Estimates for ideal, clean interfaces

| Crystal | Theory | Remark | Work of interfacial separation [J/m²] |
|---|---|---|---|
| Ni(111) on top of hexagonal MoTe₂(0001) | ML-estimated r2SCAN+rVV10 | this method failed a lab check: work of separation | 1.5 |
| CaO(100) on top of GeS₂(001) | ML-estimated r2SCAN+rVV10 | - | 0.4 |
| Ca₂Ge(001) on top of BaGeF₆(011̄2) | ML-estimated r2SCAN+rVV10 | - | 1.3 |
| Bi₂O₂Te(101) on top of RuSb₂(010) | ML-estimated r2SCAN+rVV10 | - | 0.4 |
| Y₂BiO₂(101) on top of BaPdS₂(010) | ML-estimated r2SCAN+rVV10 | this method failed a lab check: work of separation | 1.3 |
| Pt₂Si(100) on top of Na₃AgO₂(110) | ML-estimated r2SCAN+rVV10 | this method failed a lab check: work of separation | 1.5 |
| PrMg₂(100) on top of HfPdSn(110) | ML-estimated r2SCAN+rVV10 | this method failed a lab check: work of separation | 2.4 |
| TiGe₂(111) on top of ScSi(001) | ML-estimated r2SCAN+rVV10 | - | 2.2 |
| Cu₂GeTe₃(101) on top of Co₂B(110) | ML-estimated r2SCAN+rVV10 | - | 3 |
| YPt₂(111) on top of Yb(100) | ML-estimated r2SCAN+rVV10 | - | 3 |
| P6/mmm LaZn5(10-10) on Pmmn Cu3Ge(100) | ML-estimated r2SCAN+rVV10 | - | 2.3 |